Estimates for ideal, clean interfaces

compound	method	remark	work of separation [J/m²]
cubic LaRu2(110) on hexagonal Nb3Te4(10-10)	ML-r2SCAN+rVV10	-	2.39
Pmc21 ScAlN2(010) [wurtzite (10-10)] on C2/c BiVO4(110)	ML-r2SCAN+rVV10	-	1.94
tetragonal Y2BiO2(001) on tetragonal titanium trialuminide (001)	ML-r2SCAN+rVV10	-	2.73
P-6m2 MoC(10-11) on P4/mmm FePt(101)	ML-r2SCAN+rVV10	-	3.45
thallium(0001) deposited on yttrium tantalate (010) (M′-fergusonite type)	ML-r2SCAN+rVV10	this method failed a lab check: a work of adhesion's change between two substrates	0.48
cubic sodium chloride (100) on orthorhombic lanthanum indate (100)	ML-r2SCAN+rVV10	-	0.52
cubic ruthenium disulfide (100) on tetragonal copper tungsten sulfide (001)	ML-r2SCAN+rVV10	-	0.82
δ-NbN(100) on trigonal tantalum hemicarbide (01-11)	ML-r2SCAN+rVV10	-	3.18
rhombohedral HgIn(11-20) on cubic zinc selenide (110)	ML-r2SCAN+rVV10	this method failed a lab check: work of separation	0.57
Cmcm NbB(001) on P212121 BeO2H2(011)	ML-r2SCAN+rVV10	this method failed a lab check: work of separation	1.07
aluminum(001) deposited on zirconia(110) (polar orthorhombic hafnia structure)	ML-r2SCAN+rVV10	this method failed a lab check: a work of adhesion's change between two substrates	1.55
cubic cobalt monosilicide (111) on orthorhombic copper germanium telluride (101)	ML-r2SCAN+rVV10	-	2.18